Values estimated by a neural network for known or invented materials (not simulated directly).

Calculations on trigonal Hg$_{2}$OS [P3, no. 143] with ML-r²SCAN+rVV10 shifted to the HSE06 gap yield a static refractive index n(0) of 2.61.

Calculations on Zn2MnTaO6 [P1] with ML-r²SCAN+U shifted to the HSE06 gap yield a static refractive index n(0) of 2.16.

With ML-r²SCAN shifted to the HSE06 gap, we obtain for Cs3RbZn2H8 [P-3m1] a static refractive index n(0) of 1.72.

Calculations on orthorhombic Li$_{4}$NpCuIr$_{2}$S$_{7}$ [Pnn2, no. 34] with ML-r²SCAN shifted to the HSE06 gap yield a static refractive index n(0) of 2.95.

Calculations on Ba3AlO4F [I4/mcm] with ML-r²SCAN shifted to the HSE06 gap yield a static refractive index n(0) of 1.83.

With ML-r²SCAN shifted to the HSE06 gap, we obtain for monoclinic TbCl₂H [No. 15] a static refractive index n(0) of 1.94.

With ML-r²SCAN shifted to the HSE06 gap, we obtain for monoclinic TlRhF$_{4}$ [C2/c, no. 15] a static refractive index n(0) of 1.96.

Calculations on monoclinic BaFeAlS$_{4}$ [C2, no. 5] with ML-r²SCAN shifted to the HSE06 gap yield a static refractive index n(0) of 2.22.

Calculations on cubic radium oxide [Pm$\bar{3}$n, no. 223] with ML-r²SCAN+rVV10 shifted to the HSE06 gap yield a static refractive index n(0) of 2.03.

With ML-r²SCAN shifted to the HSE06 gap, we obtain for tetragonal MgCu$_{2}$SnF$_{10}$ [I$\bar{4}$, no. 82] a static refractive index n(0) of 1.473.

With ML-r²SCAN shifted to the HSE06 gap, we obtain for cubic BaCaHfGeO$_{6}$ [F$\bar{4}$3m, no. 216] a static refractive index n(0) of 1.97.

With ML-r²SCAN+U+rVV10 shifted to the HSE06 gap, we obtain for triclinic FrRbTl$_{2}$Br$_{8}$ [P$\bar{1}$, no. 2] a static refractive index n(0) of 1.89.

Calculations on rhombohedral TlScSeS [R3m, no. 160] with ML-r²SCAN+rVV10 shifted to the HSE06 gap yield a static refractive index n(0) of 2.84.

Calculations on cubic Ca$_{3}$PbO [Pm$\bar{3}$m, no. 221] with ML-r²SCAN shifted to the HSE06 gap yield a static refractive index n(0) of 3.85.

Calculations on monoclinic Na$_{6}$OI$_{2}$Cl$_{2}$ [C2/m, no. 12] with ML-r²SCAN+rVV10 shifted to the HSE06 gap yield a static refractive index n(0) of 1.70.

With ML-r²SCAN shifted to the HSE06 gap, we obtain for monoclinic GdSc$_{15}$O$_{24}$ [C2, no. 5] a static refractive index n(0) of 1.96.

With ML-r²SCAN shifted to the HSE06 gap, we obtain for Hf24SnSi7O64 [P-42m] a static refractive index n(0) of 2.00.

With ML-r²SCAN shifted to the HSE06 gap, we obtain for RaSrCe3V4O18 [P21/m] a static refractive index n(0) of 2.03.

Calculations on tetragonal BaAg$_{2}$Cl$_{4}$ [I$\bar{4}$2d, no. 122] with ML-r²SCAN+rVV10 shifted to the HSE06 gap yield a static refractive index n(0) of 1.87.

With ML-r²SCAN shifted to the HSE06 gap, we obtain for triclinic CsHSi$_{2}$Se$_{5}$ [P1, no. 1] a static refractive index n(0) of 2.15.

Calculations on monoclinic TlV(SO$_{4}$)$_{2}$ [C2, no. 5] with ML-r²SCAN+U shifted to the HSE06 gap yield a static refractive index n(0) of 1.73.

With ML-r²SCAN shifted to the HSE06 gap, we obtain for triclinic CsNaMo$_{3}$O$_{10}$ [P$\bar{1}$, no. 2] a static refractive index n(0) of 1.94.

Calculations on monoclinic KHfSbMo$_{2}$O$_{10}$ [C2/c, no. 15] with ML-r²SCAN shifted to the HSE06 gap yield a static refractive index n(0) of 1.99.

With ML-r²SCAN+rVV10 shifted to the HSE06 gap, we obtain for tetragonal Rb$_{2}$TlBr$_{5}$ [I4mm, no. 107] a static refractive index n(0) of 1.92.

Calculations on trigonal In$_{2}$TeO$_{4}$ [P3m1, no. 156] with ML-r²SCAN shifted to the HSE06 gap yield a static refractive index n(0) of 2.17.

With ML-r²SCAN shifted to the HSE06 gap, we obtain for rhombohedral K$_{2}$PdTe$_{3}$O$_{12}$ [R$\bar{3}$m, no. 166] a static refractive index n(0) of 2.01.

With ML-r²SCAN+rVV10 shifted to the HSE06 gap, we obtain for monoclinic C$_{18}$H$_{13}$PO [C2/c, no. 15] a static refractive index n(0) of 1.84.

With ML-r²SCAN+rVV10 shifted to the HSE06 gap, we obtain for orthorhombic K$_{2}$LiN [Cmcm, no. 63] a static refractive index n(0) of 2.12.

Calculations on monoclinic LaSe$_{2}$F [Pm, no. 6] with ML-r²SCAN+rVV10 shifted to the HSE06 gap yield a static refractive index n(0) of 2.47.

With ML-r²SCAN shifted to the HSE06 gap, we obtain for triclinic LaS$_{2}$Br [P$\bar{1}$, no. 2] a static refractive index n(0) of 2.20.

Calculations on SbGaCl6 [C2] with ML-r²SCAN+rVV10 shifted to the HSE06 gap yield a static refractive index n(0) of 1.93.

Calculations on trigonal CaMnBr$_{6}$ [P$\bar{3}$1m, no. 162] with ML-r²SCAN+U+rVV10 shifted to the HSE06 gap yield a static refractive index n(0) of 2.43.